# Estimates from a network trained on simulations for known or invented materials (not calculations)

## ZrO$_{2}$ (Pca2$_{1}$, #29), substitutional Sc impurity at the Zr site
an ML model of the study of a defect (r2SCAN, against HSE06's band edges) results
remark: further charges may be stable
defect formation energy at mid-gap under the most favorable growth conditions: -0.20 eV

## TbLu$_{2}$H$_{3}$O$_{7}$ (P6$_{3}$/m, #176)
ML-r2SCAN results
remark: without LO-TO splitting
top zone-centre optical mode: 3581 cm⁻¹

## SrSb$_{2}$O$_{6}$ (P6$_{3}$/mcm, #193), (0001)-oriented surface, from the bulk band edges
ML-HSE06 results
valence band maximum below the vacuum level: 5.88 eV

## SrRh$_{3}$B (Imma, #74)
ML-r2SCAN results
predicted band gap: 0.00 eV

## LaSe–Ga$_{2}$AsP (001) interface
ML-r2SCAN with HSE06 band edges results
remark: this method failed a lab check
electron injection barrier: 1.18 eV

## TaRuB (Pmma, #51)
ML-r2SCAN results
heat of formation: -0.64 eV/atom

## amorphous Ge13Al12Sb47S28
an ML model of a learned potential results
dens.: 4.74 g/cc

## Hf$_{2}$PtGa$_{2}$ (P4/mbm, #127)
ML-HSE06 results
predicted band gap: 0.00 eV

## Bi(0001) on MgGa2O4(001) (spinel structure)
ML-r2SCAN+rVV10 with HSE06 band edges results
electron injection barrier: 1.64 eV

## Ca$_{6}$RuO$_{8}$ (Fm$\bar{3}$m, #225)
ML-PBEsol+U results
remark: without LO-TO splitting
top zone-centre optical mode: 547 cm⁻¹

## YAu3(NbO2)4(NbO3)16 (P-1)
ML-HSE06+D3 results
heat of formation: -2.54 eV/atom

## Mg$_{7}$HgTe$_{6}$S$_{2}$ (P$\bar{4}$3m, #215)
ML-r2SCAN+rVV10 results
average linear thermal expansivity at T = 300 K: 4.7 ppm/K

## Li$_{7}$Ca$_{7}$AlCo$_{4}$Si$_{19}$ (Pnma, #62)
ML-r2SCAN results
predicted band gap: 0.00 eV

## Rb3Y2V3O12 (C2/c)
ML-G0W0 with spin-orbit coupling results
predicted band gap: 5.91 eV

## Rb2CuInP2 (Ibam)
ML-r2SCAN and r2SCAN+rVV10 results
high-frequency dielectric constant: 7.57

## amorphous Sb33Ge19Se48
ML-r2SCAN+rVV10 results
remark: a learned potential made the glass
formation energy: -0.11 eV/atom